Surrogate-model predictions

At the ML-r2SCAN+rVV10 level, tetragonal Ta2B(211) on a trigonal Tm2O2S(0001) substrate (remark: this method failed a lab check: work of separation) shows a separation work of 2.56 J/m². According to ML-r2SCAN+rVV10, rhombohedral Ni3C(10-14) on a monoclinic Nb2Se(100) substrate has a separation work of 2.86 J/m². According to ML-r2SCAN+rVV10, tetragonal Pt3Ge(211) on a cubic ZnS(110) substrate (remark: this method failed a lab check: work of separation) has a separation work of 1.28 J/m². At the ML-r2SCAN+rVV10 level, B2 TbMg(100) on a monoclinic Gd3BiO3(100) substrate (remark: this method failed a lab check: work of separation) shows a separation work of 1.96 J/m². According to ML-r2SCAN+rVV10, Pnma BaH2(100) on R-3m TlBiS2(01-12) has a separation work of 0.99 J/m². At the ML-r2SCAN+rVV10 level, tetragonal Nb5Ge3(101) on a 413 MAX phase AlTi4N3(0001) substrate shows a separation work of 4.6 J/m². According to ML-r2SCAN+rVV10, monoclinic HfTe3(001) on a cubic FeNi3(110) substrate has a separation work of 1.79 J/m². According to ML-r2SCAN+rVV10, Pm-3m BaNbO3(110) on Fm-3m K2Te(110) (remark: this method failed a lab check: work of separation) has a separation work of 0.82 J/m². At the ML-r2SCAN+rVV10 level, Pt(001) on SnO2-ended BaSnO3(001) (cubic perovskite structure) (remark: this method failed a lab check: a work of adhesion's change between two substrates) shows an ideal work of separation (W_sep) of 1.96 J/m². According to ML-r2SCAN+rVV10, AlB2-type YSi2(10-10) on a cubic SrMg(100) substrate has a separation work of 1.79 J/m². According to ML-r2SCAN+rVV10, P4/mmm TiAl(001) on I4/mcm CsN3(110) (remark: this method failed a lab check: work of separation) has a separation work of 0.3 J/m². According to ML-r2SCAN+rVV10, I4/mmm ZrH2(101) on Fm-3m Ag(111) has a separation work of 1.83 J/m².